- Au(001) deposited on C49-structured ZrSi2(001): ML-r2SCAN+rVV10 (remark: this method failed a lab check) interfacial work of separation 2.74 J m⁻²
- RuAl(110) deposited on sinoite-structured Si2N2O(110): ML-r2SCAN+rVV10 (remark: this method failed a lab check) interfacial work of separation 2.11 J m⁻²
- CoAl(110) deposited on rhombohedral trifluoride-structured AlF3(10−10): ML-r2SCAN+rVV10 (remark: this method failed a lab check) interfacial work of separation 0.25 J m⁻²
- Ni(001) deposited on anti-CdI2-structured Ta2C(01−11): ML-r2SCAN+rVV10 (remark: this method failed a lab check) interfacial work of separation 4.52 J m⁻²
- Cu(001) deposited on Ti-terminated Mn5Si3-structured Ti5Si3(10−11): ML-r2SCAN+rVV10 (remark: this method failed a lab check) interfacial work of separation 3.40 J m⁻²
- Au(001) deposited on Ti-terminated Mn5Si3-structured Ti5Si3(10−11): ML-r2SCAN+rVV10 (remark: this method failed a lab check) interfacial work of separation 3.53 J m⁻²
- Ni(111) deposited on TaN-terminated ε-Fe2N-structured Ta2N(10−11): ML-r2SCAN+rVV10 (remark: this method failed a lab check) interfacial work of separation 3.41 J m⁻²
- Nb(110) deposited on molybdenum disilicide-structured MoSi2(101): ML-r2SCAN+rVV10 (remark: this method failed a lab check) interfacial work of separation 4.39 J m⁻²